Estimates, from a fitted model

compound | ML-estimated static dielectric constant
SrHf(SiO₃)₃, 7.8
Be0.46Co0.54O [P63mc], 11
CdSb₂, 25
K₃NaSb₄H₄S₄O₂₆ [#15], 7.6
PrTiSbO₆, 22
PbMo0.1Hf0.9O3, 110
MnAg₆SeO₈, 11
Ca₃SrF₈ [#139], 7.2
Cs₄Ba₂In₂C₂O₁₁, 11
Ba4Cl4Cu2O9P2, 7.8
YbLu₂ZrNb₃O₁₄, 22
PbFeO₃, 46
TlBrO₄, 12
La₂ZnSnO₆, 22
GdMnPO6, 13
Sr₀.₉₉₅₅Pr₀.₀₀₃Zr₀.₉Mo₀.₁O₃, 38
KAgWO4, 9
LiHoV₃Bi₃O₁₄, 25
Ca₃MnO₄, 13
Cd₃Fe₂O₆, 17
EuSmV₂O₈, 12
KNbCdO₄, 12
Y₂SeO₂ [#164], 13
Cs₃AlI₃Cl₃, 5.8